Calculated results with some random noise added

compound & space group & case & method & remark & result \\
\hline
diamond cubic Si & - & pair made of a substitutional Ge atom and a substitutional S atom (GeSi–SSi) & approximate HSE06 & - & association energy (energy cost of separating the pair) for Ge(Si)⁰ + S(Si)⁺² ⇌ (Ge(Si)–S(Si))⁺² 0.09 eV \\
Si₂N₂O & Cmc2₁ & pair made of a C-for-N substitution and interstitial H (C(N)–Hᵢ) & approximate HSE06 & C_N–H_i(-2) is lower with its parts further apart & association energy (energy cost of separating the pair) for Fermi level at the conduction band minimum -0.79 eV \\
monoclinic HfO2 & P21/c & Ba on Hf's site next to Y on Hf's site & approximate HSE06 & Ba_Hf–Y_Hf(-1) has rearranged away from the named sites; the host may rearrange around Ba_Hf–Y_Hf(-1); the host may rearrange around Ba_Hf(0) & association energy (energy cost of separating the pair) for Ba(Hf)⁰ + Y(Hf)⁻¹ ⇌ (Ba(Hf)–Y(Hf))⁻¹ 0.12 eV \\
Sc₂O₃ & Ia3̄ & Cl diffusing interstitially, bixbyite, q=+1 & approximate r2SCAN & - & E_mig for 3D diffusion 1.92 eV \\
zincblende GaP & - & pair made of a Cd-for-Ga substitution and a P vacancy (CdGa–VP) & approximate HSE06 & v_P can rearrange into a lower defect & association energy (energy cost of separating the pair) for Cd(Ga)⁻¹ + V(P)⁺¹ ⇌ (Cd(Ga)–V(P))⁰ 1.54 eV \\
alpha-Al2O3 & R-3c & Ca on Al's site next to Cl on O's site & approximate HSE06 & Ca_Al–Cl_O(-2) has rearranged away from the named sites; the host may rearrange around Ca_Al–Cl_O(-2); at or just beyond a band edge in HSE06 & transition level (0/−2) above E_v 8.07 eV \\
4H-SiC & - & pair made of a Mg-for-Si substitution and a C vacancy (MgSi–VC) & approximate HSE06 & - & acceptor level (0/−1) above E_v 2.34 eV \\
2H-MoS2 & P63/mmc & F on S's site next to a vacancy of S & approximate HSE06 & - & acceptor level (0/−1) above E_v 1.34 eV \\
h-BN & P63/mmc & Al on B's site next to C on B's site & approximate HSE06 & - & association energy (energy cost of separating the pair) for Al(B)⁻¹ + C(B)⁰ ⇌ (Al(B)–C(B))⁻¹ 1 eV \\
alpha-quartz GeO₂ & - & pair made of an O vacancy and interstitial H (V(O)–Hᵢ) & approximate HSE06 & v_O–H_i(+3) may not be converged & association energy (energy cost of separating the pair) for V(O)⁺² + Hᵢ⁺¹ ⇌ (V(O)–Hᵢ)⁺³ -0.62 eV \\
alpha-quartz SiO₂ & P3₂21 & pair made of a C-for-Si substitution and a C-for-Si substitution (CSi–CSi) & approximate HSE06 & the host may rearrange around C_Si–C_Si(-2); some electrons of C_Si–C_Si(-2) may be the host's own; some electrons of C_Si(-2) may be the host's own; the host may rearrange around C_Si(-2) & association energy (energy cost of separating the pair) for C(Si)⁻² + C(Si)⁰ ⇌ (C(Si)–C(Si))⁻² 1.2 eV \\
wurtzite GaN & P63mc & In on Ga's site next to Si on Ga's site & approximate HSE06 & - & association energy (energy cost of separating the pair) for neutral defects -0.14 eV \\
diamond-cubic Ge & Fd3̄m & pair made of a substitutional Bi atom and interstitial O (Bi(Ge)–Oᵢ) & approximate HSE06 & the host may rearrange around Bi_Ge–O_i(-1) & association energy (energy cost of separating the pair) for Bi(Ge)⁺¹ + Oᵢ⁰ + 2 e⁻ ⇌ (Bi(Ge)–Oᵢ)⁻¹ 0.05 eV \\
beta-Ga2O3 & C2/m & Cl on O's site next to Ge on Ga's site & approximate HSE06 & - & association energy (energy cost of separating the pair) for neutral defects -0.18 eV \\
GaSb & F-43m & vanadium migration by the interstitial mechanism, zinc-blende, charge +2, unpaired electrons: 3 & approximate r2SCAN & - & E_mig for 3D diffusion 1.16 eV \\
hexagonal La2O3 & P-3m1 & vacancy of O next to a vacancy of O & approximate HSE06 & - & transition level (−3/−4) above E_v 5.32 eV \\
HfZrO₄ & Pc & pair made of a La-for-Hf substitution and a Mg-for-Hf substitution (LaHf–MgHf), ordered alloy structure & approximate HSE06 & - & association energy (energy cost of separating the pair) for La(Hf)⁻¹ + Mg(Hf)⁻² ⇌ (La(Hf)–Mg(Hf))⁻³ 0.12 eV \\
ZrO₂ & P4₂/nmc & diffusion of Zr-site Y via Zr vacancies, tetragonal, q=-5 & approximate r2SCAN & r2SCAN's barrier changed by -0.88 eV from the smaller supercell to the larger, so it may not be converged in the cell's size; The guest and the vacancy have formal charges of one sign, so they may repel, and be kept together only by the definition; With this defect the whole of the smaller supercell can distort from the tetragonal structure, and fall in r2SCAN by 0.9 eV; The lowest form's or the saddle's largest moves, in the smaller cell and then in HSE06, add up to over 0.8 Å, so HSE06's value is less sure & migration barrier in the (0 0 1) plane 3.77 eV \\
HfSiO4 & I41/amd & C migration by the vacancy mechanism, zircon-type, on O's site, paired with a vacancy of O, charge -2 & approximate HSE06 & At the highest saddle the closed shell isn't the lowest electronic state & E_m along [0 1 0] 3.79 eV \\
beta-Si₃N₄ & - & pair made of a B-for-Si substitution and a P-for-Si substitution (BSi–PSi) & approximate HSE06 & some electrons of B_Si–P_Si(-4) may be the host's own; B_Si–P_Si(-4) may not be converged; some electrons of P_Si(-3) may be the host's own & association energy (energy cost of separating the pair) for B(Si)⁻¹ + P(Si)⁻³ ⇌ (B(Si)–P(Si))⁻⁴ -1.4 eV \\
cubic In₂O₃ & - & pair made of a Mg-for-In substitution and an In vacancy (MgIn–VIn) & approximate HSE06 & the host may rearrange around Mg_In–v_In(+1) & donor level (+1/0) above E_v 0.61 eV \\
Ni & Fm3̄m & diffusion of Ni-site Si via Ni vacancies, fcc & approximate r2SCAN & - & E_mig for 3D diffusion 1.29 eV \\
zincblende GaAs & F4̄3m & pair made of an As antisite on the Ga site and a B-for-Ga substitution (AsGa–BGa) & approximate HSE06 & - & association energy (energy cost of separating the pair) for As(Ga)⁰ + B(Ga)⁰ ⇌ (As(Ga)–B(Ga))⁰ 0.17 eV \\
w-AlN & - & pair made of a Hf-for-Al substitution and a Hf-for-Al substitution (HfAl–HfAl) & approximate HSE06 & - & acceptor level (0/−1) above E_v 5.39 eV \\
diamond (C) & - & pair made of a substitutional Si atom and a substitutional Si atom (SiC–SiC) & approximate HSE06 & - & association energy (energy cost of separating the pair) for Si(C)⁰ + Si(C)⁰ + 2 e⁻ ⇌ (Si(C)–Si(C))⁻² -2.57 eV \\
ZrSiO₄ & I4₁/amd & B diffusing interstitially, zircon-type, q=+3 & approximate r2SCAN & - & E_m along [0 0 1] 0.58 eV \\
bixbyite Y₂O₃ & - & pair made of a F-for-O substitution and a Ge-for-Y substitution (FO–GeY) & approximate HSE06 & - & double acceptor level (−1/−2) above E_v 4.78 eV \\